Surrogate-model predictions

4H-SiC, 1NN complex of one Cl atom in place of a host C atom with a single Cu interstitial by estimated HSE06 (remark: shallow levels aren't counted) -> +1/0 thermodynamic level below the CBM 0.66 eV
HfO2 in Pca21, Re on Hf's site next to Sr on Hf's site by surrogate HSE06 (remark: shallow levels aren't counted) -> ε(0/-1) above the valence band maximum 3.05 eV
alpha-Al2O3, Na on Al's site next to Sn on Al's site by estimated HSE06 (remark: shallow levels aren't counted) -> transition level above valence band (+1/0) 0.87 eV
wurtzite GaN in P63mc, nearest-neighbor pair of fluorine substituting for nitrogen and arsenic substituting for nitrogen by ML-estimated HSE06 (remark: shallow levels aren't counted) -> energy of the +2/0 transition below the conduction band bottom 0.83 eV